Estimates for ideal, clean interfaces

NbAs(103) (I4₁md) with a Tc(101̄1) (P6₃/mmc) overlayer / ML-estimated r2SCAN+rVV10 / work of separation: 3.7 J m-2
InTaO₄(110) (P2/c) with a MnIr(112) (P4/mmm) overlayer / ML-estimated r2SCAN+rVV10 (remark: this method failed a lab check: work of separation) / work of separation: 2.1 J m-2